# Properties predicted by machine learning for possibly hypothetical materials

compound, space group, functional, 400–700 nm absorption cross section per volume of a sphere in water in the small-particle limit [μm²/μm³]
Sr4Ti4AlGa5Cu4, P4/mmm, ML-r²SCAN, 19
Al5Cu5Ca2, "Amm2, #38", ML-r²SCAN, 14
PbCo4Sb, "C2/c, #15", ML-r²SCAN, 15
Ir2YP2N, "I4/mmm, #139", ML-r²SCAN, 11
Ho4Ga3, I-43d, ML-r²SCAN+rVV10, 19
Sr5SiSn6SbRh6, "Fddd, #70", ML-r²SCAN, 23
CuTi2In, "P4/mmm, #123", ML-r²SCAN, 16
Pt4Ni5Ge4, "I4/m, #87", ML-r²SCAN, 17
Sr6TeS4, "Cmcm, #63", ML-r²SCAN+rVV10, 5.3
Mg8RhZr2, "P4/mmm, #123", ML-r²SCAN, 19
La4Sc3S8, C2/m, ML-r²SCAN+rVV10, 14
In5Ru3Ho2, "Ibam, #72", ML-r²SCAN, 14
Pt5RuTi2, "Pbam, #55", ML-r²SCAN, 6.5
In2P3N6, "R32, #155", ML-r²SCAN+rVV10, 4.5
BiMg2As, "P4/mmm, #123", ML-r²SCAN+rVV10, 28
AuNiLa2, "R-3m, #166", ML-r²SCAN, 22
Pd3Sn2Cu2ZrY3, "I-4m2, #119", ML-r²SCAN, 16
PdSc4Ge3, "Pmm2, #25", ML-r²SCAN, 17
La3MgZr4N6, "Im-3m, #229", ML-r²SCAN, 27
Y6Ag16SbPd15, P63/mmc, ML-r²SCAN, 21
Zn2Rh3Zr, "P-3m1, #164", ML-r²SCAN, 13
Au2Rh2Sc, "Cmmm, #65", ML-r²SCAN, 12
Pb3CuZr, "P2/m, #10", ML-r²SCAN, 12